Surrogate-model predictions

With surrogate r²SCAN+rVV10, we obtain for a ZrB2 (10-11)/NaBr (100) stack (remark: this method failed a lab check: work of separation) a work of separation of 0.5 J m⁻². With surrogate r²SCAN+rVV10, we obtain for a FeAs2 (010)/MgGeP2 (100) stack a work of separation of 1.2 J m⁻². Calculations on a B13C2 (0001)/Ba3As2O8 (0001) stack with surrogate r²SCAN+rVV10 (remark: this method failed a lab check: work of separation) yield a work of separation of 2.7 J m⁻². With surrogate r²SCAN+rVV10, we obtain for a MgTa2O6 (101)/ScAlO3 (100) stack a work of separation of 1.7 J m⁻². With surrogate r²SCAN+rVV10, we obtain for P6/mmm NdGa2(0001) on Fm-3m Rh(111) a work of separation of 4.2 J m⁻². Calculations on a Th (100)/FeP2 (101) stack with surrogate r²SCAN+rVV10 (remark: this method failed a lab check: work of separation) yield a work of separation of 3.5 J m⁻². Calculations on Al (001) on TiO2 (001) (anatase structure) with surrogate r²SCAN+rVV10 (remark: this method failed a lab check: a work of adhesion's change between two substrates) yield a work of separation of 1.2 J m⁻². With surrogate r²SCAN+rVV10, we obtain for an Ir2P (111)/PbCl2 (101) stack (remark: this method failed a lab check: work of separation) a work of separation of 0.8 J m⁻². Calculations on a Sr3SnO (110)/CdP2 (100) stack with surrogate r²SCAN+rVV10 (remark: this method failed a lab check: work of separation) yield a work of separation of 1 J m⁻². Calculations on Fm-3m Pd(100) on Fm-3m NaI(100) with surrogate r²SCAN+rVV10 (remark: this method failed a lab check: work of separation) yield a work of separation of 0.9 J m⁻². Calculations on a Cs (111)/SrZn2As2 (0001) stack with surrogate r²SCAN+rVV10 (remark: this method failed a lab check: work of separation) yield a work of separation of 0.5 J m⁻². Calculations on a CuS2 (100)/NbSe2 (0001) stack with surrogate r²SCAN+rVV10 yield a work of separation of 0.3 J m⁻².